ML-r2SCAN+rVV10 gives La8InP3Te4 (R-3m) a R at λ = 650 nm of 21.2 %.
ML-DFT (r2SCAN) predicts that MoN4 (Pnnm) has a R at λ = 650 nm of 41.7 %.
ML-DFT (r2SCAN) gives intermetallic Au4In3Sn (I4/mmm) a R at λ = 650 nm of 82.5 %.
ML-DFT (r2SCAN) predicts that intermetallic Sc4Al11 (P-1) has a R at λ = 650 nm of 60.8 %.